Values estimated by a neural network for materials that may not exist:

When Cr<sub>0.65</sub>N<sub>0.12</sub>H<sub>0.23</sub> glass (ρ = 1.426 g/cm³) is calculated with ML-r2SCAN (remark: a learned potential made the glass), the static dielectric constant is 12.7.
When the ZrO<sub>2</sub>–crystalline Ta<sub>3</sub>YN<sub>4</sub> interface is calculated with ML-r2SCAN (remark: a learned potential made the glass), the unrelaxed work of separation is 1.98 J/m².